Estimates, from a fitted model

# ML-estimated band gap [electron volts]; ML-estimated Debye characteristic temperature [K]; ML-estimated bulk modulus [GPa]; ML-estimated Young modulus [GPa]
Pb<sub>0.4</sub>Ca<sub>0.3</sub>Sr<sub>0.3</sub>MoO<sub>1.2</sub>S<sub>2.8</sub> = 1.90 230 39.3 44.3
Li<sub>0.95</sub>O<sub>3</sub>OsRb<sub>0.05</sub> (R3c, #161) = 0.23 470 147 185
Sr3Ge(SbS4)2 = 1.90 250 36.7 49.5
Sn<sub>0.4</sub>Ge<sub>0.6</sub>S = 1.37 240 36.9 48.1
Mg<sub>5</sub>Sn<sub>2</sub>As<sub>6</sub> = 0.88 290 53 71
Ga<sub>6</sub>Te<sub>3</sub>H<sub>4</sub>O<sub>20</sub> = 4.15 500 120 170
Ge6Al32Se21 = 1.64 310 53 73
Zn0.25Cd0.75Te = 1.63 170 42.8 43.1
YSbPt<sub>0.92</sub>Ni<sub>0.08</sub> = 0.18 290 121 144
Y<sub>0.95</sub>Sm<sub>0.05</sub>O<sub>1.4</sub>H<sub>0.2</sub> = 5.03 460 136 175
Zn<sub>0.94</sub>S<sub>0.85</sub>Ga<sub>0.06</sub>P<sub>0.15</sub> = 2.77 340 74 91
ordered Sr<sub>0.5</sub>Ca<sub>2.5</sub>SiGeS<sub>7</sub> = 3.21 320 47.6 58
Cs<sub>4</sub>PbCl<sub>5.52</sub>Br<sub>0.48</sub> = 4.33 120 12.5 15.9
Ba<sub>3</sub>InS<sub>4</sub>Br (I4/mcm, #140) = 3.38 220 39.9 54
Bi<sub>2</sub>BrFO<sub>2</sub> = 2.95 200 59 72
Be<sub>2</sub>PtO<sub>4</sub> = 2.65 570 219 255